Estimates, from a fitted model

# ML-estimated Young's modulus [gigapascals]
Ba₃Pd₂S₇ | 55
Ho₂Ni₀.₈₅₅Cu₀.₀₉₅Si₂.₉₅ | 165
Ta₀.₅₂Fe₀.₄₈ | 260
LiFeSe₂ | 34.4
Ag₂Se₀.₉₉Te₀.₀₁ | 37.3
Zr₀.₆₇Nb₀.₃₃C | 450
LiYNb₄S₁₂ | 67
Zn₀.₈₈Sn₁.₁₂N₂ | 180